compound	symmetry	method	bulk modulus B [GPa]
Mo7TaC8	P-6m2	ML-DFT (r2SCAN)	361